Surrogate-model predictions

With surrogate HSE06, we obtain for the Hf_Cd-Li_i pair in zinc-blende CdTe a Fermi-level-dependent binding energy at the conduction band's bottom of 0.14 eV.
With surrogate HSE06, we obtain for an extra, interstitial F atom paired with interstitial N in monoclinic HfO2 a defect-pair binding energy for F_i(-1) + N_i(-1) → F_i–N_i(-2) of 0.18 eV.
Calculations on the nearest-neighbour pair of substitutional Te on the Si site and the P-on-Si substitution in 4H-SiC (P63mc) with ML-predicted HSE06 (remark: shallow levels aren't counted) yield a ε(+2/+1) measured down from the conduction band edge of 1.42 eV.
Calculations on a single H interstitial as a nearest neighbour of the Fe_i defect in bixbyite Y2O3 with ML-estimated HSE06 yield a fixed-charge binding energy (q = +1) of 0.6 eV.
Calculations on an Ag_B substitution next to Si substituting for B in zinc-blende BAs with ML-predicted HSE06 (remark: shallow levels aren't counted) yield a position of the 0/-1 level above the VBM of 0.89 eV.
Calculations on Mn substituting for Ga directly beside the C interstitial in wurtzite GaN with ML-HSE06 (remark: shallow levels aren't counted) yield a ε(+1/0) − E_V of 1.35 eV.
Calculations on a Mg atom occupying an In site beside B on the In site in bixbyite In2O3 (Ia-3) with ML-HSE06 (remark: shallow levels aren't counted) yield a ε(0/-1) above the valence band maximum of 1.21 eV.
With surrogate HSE06, we obtain for Li at a site normally held by Zr and substitutional Nb on the Zr site side by side in monoclinic ZrO2 a complex binding energy, Li_Zr(-3) + Nb_Zr(+1) → Li_Zr–Nb_Zr(-2) of 0.85 eV.
Calculations on the B_N-Li_B pair in c-BN with surrogate HSE06 yield a binding energy of the complex formed via B_N(-2) + Li_B(-2) → B_N–Li_B(-4) of -2.76 eV.
With ML-predicted HSE06, we obtain for the 1NN complex of K substituting for Zr with the W-on-Zr substitution in Hf0.5Zr0.5O2 in hafnia's polar orthorhombic form, with Hf and Zr in alternate (001) planes a binding energy of the pair in charge state +2 of 0.4 eV.
With ML-predicted HSE06, we obtain for the 1NN complex of the F-on-O substitution with a single Ta atom replacing Ti in anatase TiO2 a binding energy (positive if they attract) (between neutral defects) of -0.26 eV.
With ML-estimated HSE06, we obtain for vanadium migration by the interstitial mechanism in GaP (F-43m) (zinc-blende, charge +1) a migration barrier of 1.1 eV.
With surrogate HSE06, we obtain for a Be atom occupying a Ga site paired with Sc replacing a Ga atom in InGaZnO4 (P2/m) (an ordered alloy) a pair binding energy (Be_Ga(+1) + Sc_Ga(0) → Be_Ga–Sc_Ga(+1)) of 0.19 eV.
Calculations on K on Sn's site next to Ta on Sn's site in alpha-SnO (P4/nmm) with surrogate HSE06 yield a fixed-charge binding energy (q = 0) of 0.29 eV.
With ML-predicted HSE06, we obtain for a complex of a Ta_Al substitution and a Cu_i interstitial in alpha-Al2O3 (R-3c) a fixed-charge binding energy (q = -2) of 1.94 eV.
Calculations on the B_Ge-Se_Ge pair in alpha-Ge with surrogate HSE06 yield a pair binding energy for a Fermi level at the valence band's top of 0.41 eV.
Calculations on Mg on the Sn sublattice next to Si occupying one Sn site in rutile SnO2 with surrogate HSE06 (remark: shallow levels aren't counted) yield a transition level above valence band (0/-1) of 1.15 eV.
Calculations on a complex of a Ca_Zn substitution and a fluorine atom at an interstitial site in sphalerite ZnTe with surrogate HSE06 yield a binding energy when E_F lies at the valence band's top of 0.32 eV.
Calculations on substitutional Mo on the In site and Sc at a site normally held by In side by side in zinc-blende InP with ML-HSE06 yield a binding energy (positive if they attract) (Fermi level at mid-gap) of 0.05 eV.
Calculations on Cl_i in the +3 charge state in bixbyite Sc2O3 with surrogate HSE06 yield a rate-limiting migration barrier of 2.1 eV.
Calculations on Lu on the Mg site beside F on the O site in rock-salt MgO with ML-HSE06 yield a binding energy with the Fermi level at mid-gap of -0.64 eV.
With surrogate HSE06, we obtain for the first-neighbour pair formed by the Hf-on-Ga substitution and one Se atom in place of a host As atom in zinc-blende GaAs an energy released by the reaction Hf_Ga(+1) + Se_As(+1) → Hf_Ga–Se_As(+2) of -0.35 eV.
With ML-predicted HSE06, we obtain for the Cl_O-Ge_Cu pair in Cu2O (Pn-3m) a binding energy (positive if they attract) (Fermi level at mid-gap) of 0.39 eV.
Calculations on Na at an interstitial site as a nearest neighbour of interstitial H in CuAu-type InGaAs2 (an ordered alloy) with ML-estimated HSE06 (remark: shallow levels aren't counted) yield a transition level for +2/0 relative to the VBM of 0.51 eV.
Calculations on S substituting C and migrating via a C vacancy in the +1 charge state in C (Fd-3m) (diamond-cubic) with ML-r2SCAN yield a long-range migration barrier of 7.74 eV.
With ML-HSE06, we obtain for La replacing a Zn atom next to a Zn interstitial in wurtzite ZnO (P63mc) (remark: shallow levels aren't counted) a (+3/+1) level measured from the valence band maximum of 2.25 eV.
With ML-HSE06, we obtain for the 1NN complex of a single In atom replacing Si with Zr on the Si sublattice in β-Si3N4 (remark: shallow levels aren't counted) a transition level above valence band (+1/0) of 0.09 eV.
With estimated HSE06, we obtain for a Cu interstitial beside Te in place of one Si atom in diamond cubic Si (remark: shallow levels aren't counted) an energy of the +1/0 transition above the valence band top of 1.01 eV.
Calculations on a single Y atom replacing Al immediately neighbouring a single Cd atom replacing Al in wurtzite AlN (P63mc) with estimated HSE06 yield a Fermi-level-dependent binding energy at the valence band's top of 0.03 eV.
Calculations on a single Li atom replacing W directly beside an interstitial Be atom in 2H-WSe2 with ML-predicted HSE06 yield a binding energy of the pair in charge state +1 of 1.82 eV.
With estimated HSE06, we obtain for the N_O substitutional defect next to Sn occupying one Ga site in β-Ga2O3 (remark: shallow levels aren't counted) a +5/+2 thermodynamic level (from VBM) of 0.55 eV.
With ML-estimated HSE06, we obtain for C on Al's site next to Ca on Al's site in rhombohedral LaAlO3 a binding energy of the complex formed via C_Al(+1) + Ca_Al(0) → C_Al–Ca_Al(+1) of 0.87 eV.